{"formula": "HfRu on amorphous ZrO2 with 4.5 O/nm² between them", "xc": "ML-DFT-r2SCAN", "remark": "a learned potential made the glass; this method failed a lab check", "effective work function (EWF) [eV]": 3.82}
{"formula": "amorphous SiO2 covered by Co3Ba", "xc": "ML-DFT-r2SCAN", "remark": "a learned potential made the glass; this method failed a lab check", "effective work function (EWF) [eV]": 2.89}